Within ML-r2SCAN, amorphous Hf0.71B0.17Si0.12O1.25N0.44 (remark: a learned potential made the glass) is found to have an ε(0) of 16.8.
Within ML-r2SCAN+rVV10, Pm-3m ScPd3(100) on P63/mmc Ru2B3(10-12) (remark: this method failed a lab check) is found to have a work of separation per unit area of 3.95 J/m2.
Within ML-r2SCAN, K4Cu2Te2S(001) [I-42m] is found to have a valence band maximum below the vacuum level of 2.93 eV.
RuTiSnO6 [P42nm] was studied in ML-r2SCAN+rVV10, where its estimated energy band gap equals 0.58 eV.
TlScW2O8 [P2/c] (at T = 300 K) was studied in ML-r2SCAN, where its isotopically pure κph equals 1.50 W/(m·K).
Within ML-r2SCAN+rVV10, the Re(0001)/ReO3(110) interface (remark: this method failed a lab check) is found to have an interface separation energy of 1.76 J/m2.
Within ML-r2SCAN, Ag6Ta5Ge3N14 [R3] is found to have a compression modulus of 158 GPa.
Within ML-r2SCAN, Sr6YbSiSe4S2 [C2/m] is found to have an estimated energy band gap of 0.16 eV.
Within ML-r2SCAN+U, Cs2SrMnCl6 [Fm-3m] is found to have a heat of formation of -2.31 eV per atom.
Within ML-r2SCAN+rVV10, amorphous (In2O3)0.383(SnO2)0.34(ZnO)0.241(Ga2O3)0.035 (remark: a learned potential made the glass) is found to have an elastic modulus of 111 GPa.
amorphous Si56Sr26Au15B3 oxide was studied in ML-r2SCAN+rVV10 (remark: a learned potential made the glass), where its energy of formation ΔEf equals -2.83 eV per atom.
Fm-3m CoSi2(110) on P-3m1 CaMg2Sb2(0001) was studied in ML-r2SCAN+rVV10 with HSE06 band edges (remark: this method failed a lab check), where its Schottky barrier height for electrons equals 0.73 eV.
amorphous (SiO2)0.569(TiO2)0.416(La2O3)0.015 was studied in ML-r2SCAN (remark: a learned potential made the glass), where its per-atom formation energy equals -2.97 eV per atom.
Within ML-r2SCAN, CaNi5 [P6/mmm] is found to have a ρ(300 K) of 10.6 micro-ohm cm.
Within ML-r2SCAN with HSE06 band edges, the Cl_S defect in Mg3TeS2 [Immm] (remark: further charges may be stable) is found to have a trap level Et − Ev (0/1+) of 2.05 eV.
HfAl10Fe2Co12Si2 [R3m] was studied in ML-r2SCAN, where its estimated energy band gap equals 0.00 eV.